Surrogate-model predictions

C2/m CuAl(001) on R-3m HgIn(10-14)
functional: ML-estimated r2SCAN+rVV10
work of separation W_sep: 2 J/m^2

TiAl3(001)/tetragonal ZrO2(100) junction
functional: ML-estimated r2SCAN+rVV10
remark: this method failed a lab check: work of separation
work of separation W_sep: 1.7 J/m^2

TiSb2(112)/BP(111)A junction
functional: ML-estimated r2SCAN+rVV10
remark: this method failed a lab check: work of separation
work of separation W_sep: 1.8 J/m^2

film of TiAl(101) on YB2(10−11) (aluminium diboride type)
functional: ML-estimated r2SCAN+rVV10
remark: this method has passed no lab check, and failed one on pairs that react
work of separation W_sep: 2.8 J/m^2

Cu2SiSe3(010)/Cu3NbS4(110) junction
functional: ML-estimated r2SCAN+rVV10
work of separation W_sep: 0.7 J/m^2

VRh3(110)/LaMg2(110) junction
functional: ML-estimated r2SCAN+rVV10
work of separation W_sep: 4 J/m^2

CuS2(100)/MgRh2O4(100) junction
functional: ML-estimated r2SCAN+rVV10
remark: this method failed a lab check: work of separation
work of separation W_sep: 2 J/m^2

Co2FeSi(100)/Gd3BiO3(100) junction
functional: ML-estimated r2SCAN+rVV10
remark: this method failed a lab check: work of separation
work of separation W_sep: 2.2 J/m^2

R-3 CaPtF6(01-12) on P-3m1 MgAl2C2(0001)
functional: ML-estimated r2SCAN+rVV10
work of separation W_sep: 2 J/m^2

Fm-3m K2SnCl6(110) on Fm-3m HoN(100)
functional: ML-estimated r2SCAN+rVV10
work of separation W_sep: 0.4 J/m^2

AlB2(0001)/Os(10-11) junction
functional: ML-estimated r2SCAN+rVV10
work of separation W_sep: 5.5 J/m^2

Zn3P2(001)/PbClF(001) junction
functional: ML-estimated r2SCAN+rVV10
work of separation W_sep: 0.5 J/m^2

NiAl(110) on WO3(−101) (monoclinic tungsten trioxide structure)
functional: ML-estimated r2SCAN+rVV10
remark: this method failed a lab check: a work of adhesion's change between two substrates
work of separation W_sep: 1 J/m^2

ScS(100)/Ba2NF(10-14) junction
functional: ML-estimated r2SCAN+rVV10
remark: this method failed a lab check: work of separation
work of separation W_sep: 0.9 J/m^2

Fm-3m Li2Te(111) on R-3 CaMgC2O6(10-14)
functional: ML-estimated r2SCAN+rVV10
work of separation W_sep: 0.7 J/m^2

Te(10-10)/Ca2SnO4(010) junction
functional: ML-estimated r2SCAN+rVV10
work of separation W_sep: 0.8 J/m^2

CuAu3(100)/LaCuO3(01-12) junction
functional: ML-estimated r2SCAN+rVV10
work of separation W_sep: 2.5 J/m^2

ThTe(111)/Ti5Si4(001) junction
functional: ML-estimated r2SCAN+rVV10
work of separation W_sep: 3 J/m^2

Pt2Ge3(201)/TlErS2(0001) junction
functional: ML-estimated r2SCAN+rVV10
remark: this method failed a lab check: work of separation
work of separation W_sep: 0.5 J/m^2

PdGa(111)/Cu(111) junction
functional: ML-estimated r2SCAN+rVV10
work of separation W_sep: 2.8 J/m^2

TiAl(110)/LiI(100) junction
functional: ML-estimated r2SCAN+rVV10
remark: this method failed a lab check: work of separation
work of separation W_sep: 0.4 J/m^2

Pnma Ir2Si(001) on Pm-3m SrTl(100)
functional: ML-estimated r2SCAN+rVV10
work of separation W_sep: 2.8 J/m^2

MoGe2(101)/NiGe(011) junction
functional: ML-estimated r2SCAN+rVV10
work of separation W_sep: 2.9 J/m^2

PrMg2(100)/Ir(100) junction
functional: ML-estimated r2SCAN+rVV10
work of separation W_sep: 4.4 J/m^2

Cr(100)/Sr3As4(110) junction
functional: ML-estimated r2SCAN+rVV10
remark: this method failed a lab check: work of separation
work of separation W_sep: 2.2 J/m^2

P-3m1 BaMg2Sb2(0001) on Pm-3m TlBr(110)
functional: ML-estimated r2SCAN+rVV10
work of separation W_sep: 0.6 J/m^2

Ar(110)/SnTe(110) junction
functional: ML-estimated r2SCAN+rVV10
work of separation W_sep: 0.1 J/m^2

Mo3Ga(100)/TiSi(110) junction
functional: ML-estimated r2SCAN+rVV10
work of separation W_sep: 4.5 J/m^2

NbIr3(100)/ScAs(100) junction
functional: ML-estimated r2SCAN+rVV10
work of separation W_sep: 3.8 J/m^2

TiO(20-1)/ZrIr3(100) junction
functional: ML-estimated r2SCAN+rVV10
work of separation W_sep: 4.2 J/m^2

TiSi(001)/PdSi(111) junction
functional: ML-estimated r2SCAN+rVV10
work of separation W_sep: 2.8 J/m^2

film of Ce(001) on HfSi(210) (FeB type)
functional: ML-estimated r2SCAN+rVV10
remark: this method has passed no lab check, and failed one on pairs that react
work of separation W_sep: 2.5 J/m^2